Compound  Theory  Remark  Static dielectric constant
a-Hf0.87Al0.13OxNy (N/(N+O) = 0.5)  ML-DFT (r2SCAN)  a learned potential made the glass  23.3
amorphous B39Co31Zr23Hf7 oxide  ML-DFT (r2SCAN)  a learned potential made the glass  11.9
amorphous Al78Si17B5 oxynitride with 8% N  ML-DFT (r2SCAN)  a learned potential made the glass  7.7
a-Ge0.77Ba0.12Zn0.11O1.77  ML-DFT (r2SCAN)  a learned potential made the glass  8.5
a-Ge28Sb25Se47  ML-DFT (r2SCAN)  a learned potential made the glass  23.3
a-HfO2-SiO2-Lu2O3-Ga2O3 (30.5 mol% SiO2, 7.9 mol% Lu2O3 and 5.1 mol% Ga2O3, balance HfO2)  ML-DFT (r2SCAN)  a learned potential made the glass  12.5
a-Ca0.53Si0.47OxNy (N/(N+O) = 0.31)  ML-DFT (r2SCAN)  a learned potential made the glass  11.2
a-Al0.81Zn0.19OxNy (N/(N+O) = 0.24)  ML-DFT (r2SCAN)  a learned potential made the glass  9.5
a-Zn0.53Si0.47OxNy (N/(N+O) = 0.2)  ML-DFT (r2SCAN)  a learned potential made the glass  8.8
a-ZrO2-TiO2-Y2O3-HfO2 (30.8 mol% TiO2, 9.9 mol% Y2O3 and 5.5 mol% HfO2, balance ZrO2)  ML-DFT (r2SCAN)  a learned potential made the glass  23.8
a-Sc0.6Si0.34B0.06OxNy (N/(N+O) = 0.49)  ML-DFT (r2SCAN)  a learned potential made the glass  16.1
a-Mg0.9Hf0.1O1.1  ML-DFT (r2SCAN)  a learned potential made the glass  11.4
amorphous Ge41As24S35  ML-DFT (r2SCAN)  a learned potential made the glass  17.0
amorphous Hf69Mo22Al9 oxide  ML-DFT (r2SCAN)  a learned potential made the glass  17.0
a-HfO2-P2O5-Ta2O5-SrO (16.7 mol% SrO, 9.5 mol% P2O5 and 9.5 mol% Ta2O5, balance HfO2)  ML-DFT (r2SCAN)  a learned potential made the glass  14.1
a-S13Si30Te57  ML-DFT (r2SCAN)  a learned potential made the glass  9.8
amorphous Co31Ti30La21Zr18 oxide  ML-DFT (r2SCAN)  a learned potential made the glass  22.1
a-Se78W11Y11  ML-DFT (r2SCAN)  a learned potential made the glass  12.0
a-Al50Co39H11 (ρ = 2.984 g/cm³)  ML-DFT (r2SCAN)  a learned potential made the glass  15.7
a-HfO2-Lu2O3-Ta2O5 (15 mol% Lu2O3 and 10 mol% Ta2O5, balance HfO2)  ML-DFT (r2SCAN)  a learned potential made the glass  18.2
amorphous Zr43La34Si13N10 oxide  ML-DFT (r2SCAN)  a learned potential made the glass  20.5
a-B60C27N13 (ρ = 1.921 g/cm³)  ML-DFT (r2SCAN)  a learned potential made the glass  10.5
a-Si0.52Mg0.48OxNy (N/(N+O) = 0.07)  ML-DFT (r2SCAN)  a learned potential made the glass  7.25
a-Se38Si20Sn19Te23  ML-DFT (r2SCAN)  a learned potential made the glass  16.9
a-B0.44Zn0.3Zr0.18Hf0.08OxNy (N/(N+O) = 0.35)  ML-DFT (r2SCAN)  a learned potential made the glass  13.0
a-Nb2O5-TeO2 (40 mol% TeO2, balance Nb2O5)  ML-DFT (r2SCAN)  a learned potential made the glass  25.5
a-Ge5Se79Si16  ML-DFT (r2SCAN)  a learned potential made the glass  6.70
a-Al2O3-MgO-SiO2 (32.5 mol% Al2O3 and 21.2 mol% SiO2, balance MgO)  ML-DFT (r2SCAN)  a learned potential made the glass  8.1
a-Al0.59Lu0.41O1.5  ML-DFT (r2SCAN)  a learned potential made the glass  11.1
amorphous Co73Te27 oxide  ML-DFT (r2SCAN)  a learned potential made the glass  14.5
a-TiO2-Ta2O5-ZrO2 (21.2 mol% ZrO2 and 17.6 mol% Ta2O5, balance TiO2)  ML-DFT (r2SCAN)  a learned potential made the glass  25.0
a-Ge40Se24Sn13Te23  ML-DFT (r2SCAN)  a learned potential made the glass  32.8